Surrogate-model predictions for possibly hypothetical materials.

compound, symmetry, theory, bulk/shear modulus ratio
Ba2Zn3Ga2Ir5, Pmmm, ML-r2SCAN, 2.3
CaIrAl4, Pmma, ML-r2SCAN, 1.4
Pd5Al, Cmmm, ML-r2SCAN, 3.5
Lu4Fe2Te8S, P-1, ML-r2SCAN, 1.8
RbAu2Sb2, C2/m, ML-r²SCAN+rVV10, 2.8
CaRh2InP, P-3m1, ML-r2SCAN, 2.8
Sc2IrPd3Ga4, P-4m2, ML-r2SCAN, 4.8
VRu4Ni3, Immm, ML-r2SCAN, 2.1
cadmium metaborate, Fd-3m, ML-r2SCAN, 2.4
La6Ag2Au, P-3m1, ML-r2SCAN, 2.6
Y4MgPd5, P4/mmm, ML-r2SCAN, 2.9
Zn3B7O13F, R3c, ML-r2SCAN, 1.7